C9H11CdClF6O in P-1 was studied in ML-r²SCAN+rVV10 shifted to the HSE06 gap, where its refractive index extrapolated to infinite wavelength equals 1.6. Within ML-r²SCAN+U shifted to the HSE06 gap, TaMnGaO₅ in Pbam is found to have a refractive index extrapolated to infinite wavelength of 2.1. Tl₂P₃ in C2/m was studied in ML-r²SCAN shifted to the HSE06 gap, where its refractive index extrapolated to infinite wavelength equals 3.8. Within ML-r²SCAN shifted to the HSE06 gap, Li₂CrO₄·2H₂O in P2₁2₁2₁ is found to have a refractive index extrapolated to infinite wavelength of 1.8. Rb2Re3S6 in C2/c was studied in ML-r²SCAN shifted to the HSE06 gap, where its refractive index extrapolated to infinite wavelength equals 2.7. Within ML-r²SCAN+U+rVV10 shifted to the HSE06 gap, Fr₃CrF₆ in Fm-3m is found to have a refractive index extrapolated to infinite wavelength of 1.56. Ca₂MgF₆ in P4₂/mnm was studied in ML-r²SCAN shifted to the HSE06 gap, where its refractive index extrapolated to infinite wavelength equals 1.39. K₂Rb₃Na₄Ga₃F₁₈ in Fm-3m was studied in ML-r²SCAN shifted to the HSE06 gap, where its refractive index extrapolated to infinite wavelength equals 1.41. Cs₂BrInI₄ in P2 was studied in ML-r²SCAN+rVV10 shifted to the HSE06 gap, where its refractive index extrapolated to infinite wavelength equals 1.9. Within ML-r²SCAN+U shifted to the HSE06 gap, Fe₂CaO₄ in R-3 is found to have a refractive index extrapolated to infinite wavelength of 1.9. Within ML-r²SCAN+U shifted to the HSE06 gap, Cs₂SrPu₃O₁₂ in P1 is found to have a refractive index extrapolated to infinite wavelength of 2.1. CsCuV₂O₈ in Pna2₁ was studied in ML-r²SCAN shifted to the HSE06 gap, where its refractive index extrapolated to infinite wavelength equals 2.2. Within ML-r²SCAN+rVV10 shifted to the HSE06 gap, C₆H₁₅N₃O₇ in C2/c is found to have a refractive index extrapolated to infinite wavelength of 1.58. B₃₂H₂₂F₂N₆MgS₄ in P-1 was studied in ML-r²SCAN+rVV10 shifted to the HSE06 gap, where its refractive index extrapolated to infinite wavelength equals 1.9. Within ML-r²SCAN shifted to the HSE06 gap, K6La3PO12F in P4 is found to have a refractive index extrapolated to infinite wavelength of 1.7. La6Os2O5S8 in P21/m was studied in ML-r²SCAN shifted to the HSE06 gap, where its refractive index extrapolated to infinite wavelength equals 2.7.